Properties predicted by machine learning for known or invented materials (not calculations).

compound, symmetry, system, functional, remark, result
HgGa2Si6S2, P-3m1, "N substituting for S, in the growth that favours it most", ML-r2SCAN+rVV10 with HSE06 band edges, further charges may be stable, defect formation energy at mid-gap 2.41 eV
MgWO4, P2/c, Cl in an interstitial position, "an ML model of the study of a defect (r2SCAN, against HSE06's band edges)", further charges may be stable, "defect formation energy for a midgap Fermi level, minimized over the allowed atomic chemical potentials 5.62 eV"